- Hf(CN2)F2 (space group P4/mmm, tetragonal): ML-r2SCAN hole mass 0.81 m_e
- FrReBr4 (space group Pbca, orthorhombic): ML-r²SCAN+rVV10 hole mass 13.4 m_e
- ZnSeTeO6 (space group P21212, orthorhombic): ML-r²SCAN+U+rVV10 hole mass 3.8 m_e
- KLuO2 (space group R-3m): ML-r2SCAN hole mass 2.06 m_e